Machine-learning estimates, not calculations

surrogate HSE06 predicts that a complex of Be at a site normally held by Hf and substitutional Ti on the Hf site at nearest-neighbour separation in polar orthorhombic HfO2 has a binding energy with pair and constituents neutral of 0.55 eV. ML-HSE06 predicts that a Si_Zr substitution beside substitutional barium on the zirconium sublattice in monoclinic ZrO2 has an association energy for Ba_Zr(0) + Si_Zr(+1) → Ba_Zr–Si_Zr(+1) of 1.65 eV.